ML-r2SCAN predicts that PtNi2CoN (space group P4/mmm, #123) has a states at Fermi level of 0.8 per eV per atom.

ML-r2SCAN predicts that SrLaRh4Ge4 (space group P4/mmm) has a hydrostatic bulk modulus of 101 GPa.

ML-r2SCAN+rVV10 predicts that WGa6MnSeS11 (space group P-1, #2) has a vibrational free energy (100 K) of 37 meV/atom.

ML-r2SCAN gives Mn4Mg2Ge5 (space group Immm, #71) a least unscreened plasma energy over polarisations of 1.9 eV.